Surrogate-model predictions

Q: What does ML-r²SCAN+rVV10 give for the CoPt (001)/NiSi$_2$ (111) interface?
A: The work of separation per unit area is 3.87 J/m2.